Estimated by a model fitted to DFT

Task: estimate the ML-HSE06 result for diffusing Ga interstitials in the +3 charge state in Y3Al5O12 (garnet).
Answer: migration barrier 0.87 eV